# Values estimated by a neural network for real and hypothetical materials (not calculations)

1. Ga14Ir2PtRh7 [P-3m1]: ML-r²SCAN elastic tensor component C11 245 GPa
2. ErZr7Ta7Mo7Au [P4mm]: ML-r²SCAN elastic tensor component C11 267 GPa
3. Ni3CuAl2 [Cmmm]: ML-r²SCAN elastic tensor component C11 259 GPa
4. CaNi9Ti2 [P4/mmm]: ML-r²SCAN elastic tensor component C11 243 GPa